Surrogate-model predictions

We ran ML-HSE06 on interstitial Cr immediately neighbouring an extra Be atom between lattice sites in wurtzite GaN in P63mc and found that its binding energy of the pair in charge state +1 is 0.96 eV.
When interstitial Ni next to interstitial Ni in silicon is calculated with ML-predicted HSE06, the binding energy (positive if they attract) (Ni_i(0) + Ni_i(0) → Ni_i–Ni_i(0)) is 0.12 eV.
When one Si atom in place of a host Al atom and As substituting for O side by side in sapphire (Al2O3) is calculated with surrogate HSE06, the binding energy of the complex formed via As_O(+2) + Si_Al(+1) → As_O–Si_Al(+3) is -0.26 eV.
When a complex of S substituting for As and Si at a site normally held by Al at nearest-neighbour separation in zinc-blende AlAs is calculated with surrogate HSE06, the neutral binding energy is 0.31 eV.
We ran estimated HSE06 on a complex of an As_In substitution and a missing In atom in bixbyite In2O3 in Ia-3 and found that its complex binding energy for total charge +2 is 1.14 eV.
When an empty Hf lattice site in the first coordination shell of the Cd_Hf substitutional defect in monoclinic HfO2 is calculated with surrogate HSE06, the fixed-charge binding energy (q = -6) is -1.3 eV.
When a single Zn atom replacing Zr as a nearest neighbour of a single Hf vacancy in HfZrO4 in Pc (an ordered alloy) is calculated with surrogate HSE06, the neutral complex dissociation energy is 1.35 eV.
When a Si vacancy paired with a F atom at an interstitial site in α-quartz SiO2 is calculated with ML-estimated HSE06, the binding energy for v_Si(-4) + F_i(-1) → v_Si–F_i(-5) is -1.56 eV.
We ran surrogate HSE06 on a nearest-neighbor pair of substitutional silicon on the nitrogen sublattice and a cadmium atom occupying a silicon site in beta-Si3N4 and found that its binding energy of the complex formed via Cd_Si(-1) + Si_N(+1) → Cd_Si–Si_N(0) is 3.16 eV.
When Sc on Ga's site next to interstitial Ga in β-Ga2O3 in C2/m is calculated with ML-HSE06, the pair binding energy (Sc_Ga(0) + Ga_i(+1) → Sc_Ga–Ga_i(+1)) is 0.22 eV.
We ran surrogate HSE06 on the first-neighbour pair formed by a vacancy left by a missing O atom and Y at a site normally held by Mg in rock-salt MgO and found that its binding energy (positive if they attract) (Y_Mg(+1) + v_O(+1) → Y_Mg–v_O(+2)) is -0.48 eV.
We ran ML-HSE06 on a nearest-neighbor pair of a N_P substitution and Ge on the In site in zinc-blende InP in F-43m and found that its defect-pair binding energy for Ge_In(+1) + N_P(0) + e⁻ → Ge_In–N_P(0) is -0.09 eV.